# Machine-learning estimates for known or invented materials (not calculations)

Q: What does ML-r2SCAN+U give for KNiPO4 (Pnma)?
A: The largest atomic moment is 1.72 μB.

Task: estimate the ML-r2SCAN result for Mn2SnGeAs2 (#99).
Answer: permittivity at 633 nm (ε2) 21.9

Q: What does ML-r2SCAN+rVV10 and r2SCAN give for ZnAlSbTe (R3m)?
A: The largest longitudinal g is 11 mV m/N.

Task: estimate the ML-r2SCAN result for LaAl2Si2 (#164).
Answer: mean sound speed 3.78 km/s